Machine-learning estimates for real and hypothetical materials (not calculations)

ML-r²SCAN+rVV10 run on Pt3Sn(111) on NaTaO3(120) (orthorhombic perovskite structure) (remark: this method failed a lab check) finished: W_sep = 0.66 J m⁻²
ML-r²SCAN+rVV10 run on Zn2HgAlSe4(010) slab (Pc) finished: ionization potential = 5.74 eV
ML-HSE06 run on C14Li8PdF4N4O4 (P-1) finished: high-frequency relative permittivity = 2.77
ML-r²SCAN+rVV10 run on amorphous Si54Ba46 oxynitride with 45% N (remark: a learned potential made the glass) finished: density = 4.37 g/cm³